# Output of a DFT surrogate for real and hypothetical materials (not calculations)

[ML-r²SCAN+rVV10] P4/mmm TiAlN2(001) [rock salt (100)] on R-3m AgScO2(01-12): potential step due to the interface dipole = -1.32 eV
[ML-r²SCAN+rVV10] BaZnOS (011)/La2SiO5 (100): potential step due to the interface dipole = 0.85 eV
[ML-r²SCAN+rVV10] InP (110)/OsSb2 (010): potential step due to the interface dipole = 0.03 eV
[ML-r²SCAN+rVV10] Pm-3m Na3OCl(110) on R-3m KNdS2(0001): potential step due to the interface dipole = 1.22 eV
[ML-r²SCAN+rVV10] Cu2CdSiTe4 (001)/KMgF3 (100): potential step due to the interface dipole = 0.13 eV
[ML-r²SCAN+rVV10] CaMg2As2 (0001)/NiO (100): potential step due to the interface dipole = -0.43 eV
[ML-r²SCAN+rVV10] Cu (100)/K2O (110), fit 2: potential step due to the interface dipole = 3.25 eV
[ML-r²SCAN+rVV10] CaMoO4 (001)/Sb2Se3 (100), fit 2: potential step due to the interface dipole = 0.17 eV